Formula  Space group  Method  mh* [m_0]
C15H8Cl5NO  P-1, No. 2  ML-r2SCAN+rVV10  7.5
BiInSi2Te6  R3, No. 146  ML-r2SCAN+rVV10  0.78
RbK2NpCl6  P2_1/c, No. 14  ML-r2SCAN+U+rVV10  41
Fr4Ga3Ge3O12(BH4)  P-43n  ML-r²SCAN  23.2
Cs2BeCrS4  Fddd, No. 70  ML-r2SCAN+rVV10  4.0
Ba3Al7O16  C2/m, No. 12  ML-r2SCAN+U  7.2
BaCdCu2B2S7  I4_1/amd, No. 141  ML-r²SCAN  2.84
In4CuCl6  P4/mnc, No. 128  ML-r2SCAN+rVV10  1.30